Estimated by a model fitted to DFT

crystal & space group & system & functional & result \\
\hline
monoclinic HfO2 & P21/c & Na on Hf's site next to Y on Hf's site & ML-predicted HSE06 & binding energy E$_b$ (energy released on pairing) for Fermi level at the host's own trapped hole's level 0.5 eV \\
anatase TiO2 & I41/amd & Sn on Ti's site next to interstitial Fe & ML-estimated HSE06 & binding energy E$_b$ (energy released on pairing) for Fermi level at the host's own trapped hole's level -0.01 eV \\
β-Ga$_2$O$_3$ & - & complex of Si at the Ga position and As at the Ga position (Si$_{Ga}$–As$_{Ga}$) & ML-HSE06 & binding energy E$_b$ (energy released on pairing) for As$_{Ga}^{×}$ + Si$_{Ga}^{•}$ -> (As$_{Ga}$-Si$_{Ga}$)$^{•}$ 0.11 eV \\
wurtzite GaN & P63mc & Sn on Ga's site next to Sr on Ga's site & estimated HSE06 & binding energy E$_b$ (energy released on pairing) for Sn$_{Ga}^{•}$ + Sr$_{Ga}^{×}$ -> (Sn$_{Ga}$-Sr$_{Ga}$)$^{•}$ 0.13 eV \\
rutile SnO$_2$ & P4$_2$/mnm & complex of W at the Sn position and Ag at the Sn position (W$_{Sn}$–Ag$_{Sn}$) & ML-estimated HSE06 & binding energy E$_b$ (energy released on pairing) for Fermi energy at the valence band edge 0.17 eV \\
low quartz (SiO$_2$) & - & complex of Zn at the Si position and S at the O position (Zn$_{Si}$–S$_{O}$) & estimated HSE06 & binding energy E$_b$ (energy released on pairing) for S$_{O}^{×}$ + Zn$_{Si}$′ -> (S$_{O}$-Zn$_{Si}$)′ 2.37 eV \\
wurtzite AlN & P6$_3$mc & complex of Ta at the Al position and Be at the Al position (Ta$_{Al}$–Be$_{Al}$) & estimated HSE06 & binding energy E$_b$ (energy released on pairing) for neutral defects 4.11 eV \\
zinc-blende SiGe & - & complex of Li at an interstitial site and B at the Si position (Li$_{i}$–B$_{Si}$), an ordered alloy & estimated HSE06 & binding energy E$_b$ (energy released on pairing) for Fermi energy at mid-gap 0.36 eV \\
monoclinic ZrO2 & P21/c & Si on O's site next to Ta on Zr's site & ML-predicted HSE06 & binding energy E$_b$ (energy released on pairing) for neutral defects 2.13 eV \\
2H-WSe$_2$ & - & complex of Zn at the W position and Hf at the W position (Zn$_{W}$–Hf$_{W}$) & estimated HSE06 & binding energy E$_b$ (energy released on pairing) for Hf$_{W}^{×}$ + Zn$_{W}^{×}$ -> (Hf$_{W}$-Zn$_{W}$)$^{×}$ 0.66 eV \\
bixbyite In2O3 & Ia-3 & Nb on In's site next to Zr on In's site & ML-estimated HSE06 & binding energy E$_b$ (energy released on pairing) for Nb$_{In}^{••}$ + Zr$_{In}^{•}$ -> (Nb$_{In}$-Zr$_{In}$)$^{•••}$ -0.56 eV \\
HfZrO$_4$ & Pc & complex of Be at an interstitial site and a Hf vacancy (Be$_{i}$–V$_{Hf}$), an ordered alloy & ML-predicted HSE06 & binding energy E$_b$ (energy released on pairing) for Fermi energy at the conduction band edge 0.93 eV \\
A-type La$_2$O$_3$ & - & complex of Cr at an interstitial site and Re at the La position (Cr$_{i}$–Re$_{La}$) & ML-estimated HSE06 & binding energy E$_b$ (energy released on pairing) for Re$_{La}^{••}$ + Cr$_{i}^{•}$ -> (Re$_{La}$-Cr$_{i}$)$^{•••}$ 0.69 eV \\
zinc-blende GaAs & F-43m & C on As's site next to interstitial N & ML-predicted HSE06 & binding energy E$_b$ (energy released on pairing) for Fermi energy at the valence band edge 1.22 eV \\
β-Si$_3$N$_4$ & - & complex of Sc at the Si position and Al at the Si position (Sc$_{Si}$–Al$_{Si}$) & ML-predicted HSE06 & binding energy E$_b$ (energy released on pairing) for Al$_{Si}^{×}$ + Sc$_{Si}^{•}$ -> (Al$_{Si}$-Sc$_{Si}$)$^{•}$ 0.4 eV \\
fluorite CaF$_2$ & - & complex of Si at the F position and Mg at the Ca position (Si$_{F}$–Mg$_{Ca}$) & ML-predicted HSE06 & binding energy E$_b$ (energy released on pairing) for Mg$_{Ca}^{×}$ + Si$_{F}^{•}$ -> (Mg$_{Ca}$-Si$_{F}$)$^{•}$ 1.21 eV \\
sapphire (Al$_2$O$_3$) & - & complex of Zn at the Al position and Nb at the Al position (Zn$_{Al}$–Nb$_{Al}$) & estimated HSE06 & binding energy E$_b$ (energy released on pairing) for Nb$_{Al}^{•}$ + Zn$_{Al}$′ -> (Nb$_{Al}$-Zn$_{Al}$)$^{×}$ 0.64 eV \\
4H-SiC & P6$_3$mc & complex of Mg at the Si position and Al at the C position (Mg$_{Si}$–Al$_{C}$) & ML-HSE06 & binding energy E$_b$ (energy released on pairing) for Al$_{C}^{×}$ + Mg$_{Si}$′′ -> (Al$_{C}$-Mg$_{Si}$)′′ 0.51 eV \\
zinc-blende GaP & F-43m & Ba on Ga's site next to a vacancy of Ga & surrogate HSE06 & binding energy E$_b$ (energy released on pairing) for Ba$_{Ga}$′ + V$_{Ga}^{×}$ -> (Ba$_{Ga}$-V$_{Ga}$)′ 1.56 eV \\
hafnon (HfSiO$_4$) & - & complex of Be at the Hf position and B at the Si position (Be$_{Hf}$–B$_{Si}$) & ML-HSE06 & binding energy E$_b$ (energy released on pairing) for B$_{Si}^{×}$ + Be$_{Hf}^{×}$ -> (B$_{Si}$-Be$_{Hf}$)$^{×}$ 1.51 eV \\
diamond cubic Si & - & complex of S on a lattice site and Ag on a lattice site (S$_{Si}$–Ag$_{Si}$) & ML-HSE06 & binding energy E$_b$ (energy released on pairing) for Fermi energy at mid-gap 2.09 eV \\
zinc-blende AlAs & F-43m & Re on Al's site next to interstitial Cu & ML-estimated HSE06 & binding energy E$_b$ (energy released on pairing) for Re$_{Al}^{••}$ + Cu$_{i}^{•}$ -> (Re$_{Al}$-Cu$_{i}$)$^{•••}$ -0.5 eV \\
C & Fd$\bar{3}$m & complex of Na at an interstitial site and P on a lattice site (Na$_{i}$–P$_{C}$) & ML-estimated HSE06 & binding energy E$_b$ (energy released on pairing) for P$_{C}^{•}$ + Na$_{i}^{•}$ -> (P$_{C}$-Na$_{i}$)$^{••}$ -1.38 eV \\
Si2N2O & Cmc21 & Lu on Si's site next to interstitial C & ML-estimated HSE06 & binding energy E$_b$ (energy released on pairing) for Fermi energy at mid-gap 0.7 eV \\